* LaMn4Al8 (I4/mmm): ML-r²SCAN daylight through a 10 nm film 22 %
* Cs2Sr7LiI12Cl5 (Cmce), at 300 K: ML-r²SCAN lattice thermal conductivity in 100 nm grains 0.39 W/(m K)